At the ML-DFT-r2SCAN level, Sc2 Sn5 (space group #59) shows a ρ × λ (best axis) of 13.9 ×10⁻¹⁶ Ω m². According to ML-DFT-r2SCAN, C1 Cr3 Cu2 Se8 (space group #166) has a ρ × λ (best axis) of 30.1 ×10⁻¹⁶ Ω m². At the ML-DFT-r2SCAN level, Ba1 Pd2 Si1 (space group #59) shows a ρ × λ (best axis) of 13.8 ×10⁻¹⁶ Ω m². According to ML-DFT-r2SCAN, Al8 Pt3 Sr3 (space group #71) has a ρ × λ (best axis) of 17.5 ×10⁻¹⁶ Ω m². According to ML-DFT-r2SCAN, C5 Ti8 (space group #115) has a ρ × λ (best axis) of 22.4 ×10⁻¹⁶ Ω m². At the ML-DFT-r2SCAN level, Al6 Cd1 Cu6 (space group #71) shows a ρ × λ (best axis) of 12.2 ×10⁻¹⁶ Ω m². According to ML-DFT-r2SCAN, Ba2 La1 Ni2 Pd7 (space group #166) has a ρ × λ (best axis) of 29.8 ×10⁻¹⁶ Ω m². At the ML-DFT-r2SCAN level, Er1 Pd1 Zn1 (space group #44) shows a ρ × λ (best axis) of 9.8 ×10⁻¹⁶ Ω m². At the ML-DFT-r2SCAN level, Ag2 Ga1 Sr4 (space group #166) shows a ρ × λ (best axis) of 26.6 ×10⁻¹⁶ Ω m². According to ML-DFT-r2SCAN, Ca4 Cu2 Rh1 Sc2 (space group #189) has a ρ × λ (best axis) of 19.8 ×10⁻¹⁶ Ω m². According to ML-DFT-r2SCAN, Ga26 Mg10 Pt8 Rh3 (space group #143) has a ρ × λ (best axis) of 15.3 ×10⁻¹⁶ Ω m². According to ML-r2SCAN+rVV10, Cu1 Pa1 Pd3 Se24 Ta6 (space group #12) has a ρ × λ (best axis) of 45.9 ×10⁻¹⁶ Ω m². At the ML-DFT-r2SCAN level, Ca3 Co3 Hf3 Pt2 Zr10 (space group #25) shows a ρ × λ (best axis) of 14.1 ×10⁻¹⁶ Ω m². According to ML-DFT-r2SCAN, ZrRhPt6 (space group P4/mmm) has a ρ × λ (best axis) of 9.2 ×10⁻¹⁶ Ω m². According to ML-DFT-r2SCAN, Ba7 Ge2 Pd2 Pt2 (space group #160) has a ρ × λ (best axis) of 49.7 ×10⁻¹⁶ Ω m². According to ML-DFT-r2SCAN, Ge2 Ru1 Sc2 (space group #12) has a ρ × λ (best axis) of 22.2 ×10⁻¹⁶ Ω m².